# Values estimated by a neural network for real and hypothetical materials (not first-principles results)

At the ML-r2SCAN+rVV10 level, an InGaP2(110) slab [P-4m2] shows a VBM depth below vacuum of 5.5 eV.
According to ML-r2SCAN+rVV10, amorphous Si-Hf-Ba-O (cation ratio Si:Hf:Ba = 60:21:19) (remark: a learned potential made the glass) has a ΔEf of -3.2 eV per atom.
According to ML-DFT-r2SCAN, LaEu7MgCd7SnPb7 [Amm2] has an elastic shear modulus of 26 GPa.
According to ML-RPBE, the (01-13) surface of HfMn3Ga8Co12 [P3m1] has an E_ads of CO (RPBE) of -1.9 eV.